Surrogate-model predictions

According to ML-estimated HSE06, the Sr_Ga substitutional defect adjacent to Ti substituting for Ga in zinc-blende GaP has a binding energy (positive if they attract) (between neutral defects) of 1.39 eV.
At the ML-predicted HSE06 level, the nearest-neighbour configuration of Zn substituting for O and one As atom in place of a host O atom in B4 ZnO shows a binding energy of the +3 complex of 1.82 eV.
At the ML-HSE06 level, O at an interstitial site immediately neighbouring a single Si atom replacing As in zinc-blende GaAs shows a binding energy (attraction positive) for Si_As(-1) + O_i(0) → Si_As–O_i(-1) of 0.37 eV.
At the ML-predicted HSE06 level, the Zr_Ga-F_i complex in wurtzite GaN shows a fixed-charge binding energy (q = +2) of 0.04 eV.
At the ML-estimated HSE06 level, interstitial H and interstitial Cu on neighbouring sites in zinc-blende BAs shows a binding energy for Cu_i(+1) + H_i(0) → Cu_i–H_i(+1) of 0.4 eV.
At the ML-estimated HSE06 level, the Cu_Ga substitutional defect directly beside interstitial Cr in GaSb-I shows a neutral-state association energy of 1.43 eV.
At the surrogate HSE06 level, K on C's site next to O on C's site in diamond shows a binding energy (attraction positive) for K_C(-1) + O_C(0) → K_C–O_C(-1) of 6.47 eV.
According to ML-predicted HSE06, the first-neighbour pair formed by the S-on-Si substitution and the Lu-on-C substitution in 4H-SiC (P63mc) has a binding energy (positive if they attract) (Lu_C(-1) + S_Si(+1) → Lu_C–S_Si(0)) of 2.16 eV.
At the estimated HSE06 level, the B_Si-C_O complex in HfSiO4 (I41/amd) shows a binding energy (positive if they attract) (B_Si(-1) + C_O(-1) → B_Si–C_O(-2)) of -0.53 eV.
According to ML-estimated HSE06, Sc substituting for Si next to the S_O substitutional defect in α-quartz SiO2 has a complex binding energy for total charge +2 of 3.94 eV.
At the estimated HSE06 level, Si on S's site next to interstitial Be in molybdenite (MoS2) (P63/mmc) shows a defect-pair binding energy for Si_S(-1) + Be_i(+2) → Si_S–Be_i(+1) of 1.57 eV.
At the ML-HSE06 level, the Mg_In-Sr_In pair in bixbyite In2O3 shows a charge-neutral pair binding energy of 1.01 eV.
According to estimated HSE06, a complex of substitutional carbon on the nitrogen sublattice and zirconium replacing a silicon atom in beta-Si3N4 (P63/m) has a complex binding energy with E_F at the valence band's top of -0.3 eV.
At the ML-DFT-HSE06 level, a vanadium substitutional on Ge adjacent to a P substitutional on Si in zinc-blende Si0.5Ge0.5 (compositionally ordered alloy) shows a complex binding energy (EF at midgap, energy released on pairing) of 0.8 eV.
At the ML-estimated HSE06 level, a complex of carbon at a boron site and a tungsten atom occupying a boron site in h-BN shows a binding energy (positive if they attract) (C_B(+1) + W_B(+2) → C_B–W_B(+3)) of -1.53 eV.
According to ML-estimated HSE06, the Re_Sn substitutional defect adjacent to a single O vacancy in alpha-SnO (P4/nmm) has a binding energy (positive if they attract) (Fermi level at mid-gap) of 0.29 eV.
According to surrogate HSE06 hybrid DFT, the complex formed by Sc substituting for Hf and the vanadium interstitial in monoclinic hafnium(IV) oxide has an E_b for Fermi level at the host's own trapped hole's level (isolated defects minus complex) of 0.53 eV.
According to ML-predicted HSE06, an I_N substitution paired with In in place of one Al atom in w-AlN has a binding energy associated with I_N(0) + In_Al(0) → I_N–In_Al(0) of 0.34 eV.
At the ML-predicted HSE06 level, a C atom at an interstitial site beside an In_W substitution in 2H-WS2 (P63/mmc) shows a neutral binding energy of 2.74 eV.
At the ML-estimated HSE06 level, Y substituting for Sn beside Sb on the Sn site in cassiterite (SnO2) shows a pair binding energy for a Fermi level at mid-gap of 0.57 eV.
At the surrogate HSE06 level, the N_O-C_i pair in hexagonal La2O3 shows a reaction energy gain for N_O(+4) + C_i(+4) → N_O–C_i(+8) of -1.7 eV.
According to surrogate HSE06, Cl on O's site next to W on Zr's site in monoclinic ZrO2 has a charge-conserving binding energy for Cl_O(+1) + W_Zr(-1) → Cl_O–W_Zr(0) of 0.8 eV.
According to ML-HSE06, the nearest-neighbour configuration of a single C atom replacing O and N on the O sublattice in monoclinic Ga2O3 has an energy gain upon C_O(+4) + N_O(0) → C_O–N_O(+4) of 1.74 eV.
At the ML-estimated HSE06 level, interstitial H with the Mn_i defect as its nearest neighbour in silicon shows a binding energy of the neutral pair of 2.22 eV.